Surrogate-model predictions

According to ML-predicted r2SCAN+rVV10, a Sb(0001)/rock salt-structured TiC(110) stack (remark: this method has passed no lab check, and failed one on pairs that react) has a work of separation W_sep of 1.64 J m-2. According to ML-predicted r2SCAN+rVV10, Pd(110) (Fm-3m) deposited on Na2S(111) (Fm-3m) (remark: this method failed a lab check: work of separation) has a work of separation W_sep of 1.32 J m-2.